Neural-network predictions (not simulated directly):

Calculations on the (100) BaSnSb2 surface in P21/m, #11 with ML-r²SCAN yield a surface energy of 0.37 J/m².

With ML-r²SCAN, we obtain for a neutral N monovacancy (V_N) in Y2AlN3 in Pnma, #62 (nitrogen-rich environment) a formation energy of 3.41 eV.

Calculations on Ba5IrAu2 in C2/c, #15 with ML-r²SCAN yield a plasma frequency of 1.66 eV.

Calculations on orthorhombic CoAsS(010) on top of hexagonal K3Sb(0001) with ML-r2SCAN+rVV10 with HSE06 band edges yield a valence offset (film less substrate) of -0.80 eV.

Calculations on KInZrF6 in P-31c, #163 with ML-r²SCAN yield a hole mass of 1.78 m_e.

With ML-r²SCAN, we obtain for YMoN3 in Cc, #9 (temperature: 300) a mean lattice thermal conductivity with one isotope of each element at 300 K by the Boltzmann equation in r2SCAN of 5.3 W/(m K).

With ML-r2SCAN with HSE06 band edges, we obtain for MoSi2 on ZnO(10-10) (remark: this method failed a lab check) an electron barrier of -0.12 eV.

With ML-r²SCAN, we obtain for LaYCoSb5 in P21/c a formation energy of -0.72 eV per atom.